Task: estimate the ML-r2SCAN result for H19C19NO6 (P-1).
Answer: electronic permittivity 2.9

Task: estimate the ML-r²SCAN+rVV10 result for Tl4SiCS6 (P-1).
Answer: bulk modulus 21 GPa

Q: What does ML-r²SCAN+rVV10 give for Au(111) on Bi2O3(−101) (bismite structure) (remark: this method failed a lab check)?
A: The work of separation is 0.6 J/m².

Task: estimate the ML-r2SCAN result for the (010) surface plane of InAl4Sb5 (Cmc21).
Answer: ionization energy 5.0 eV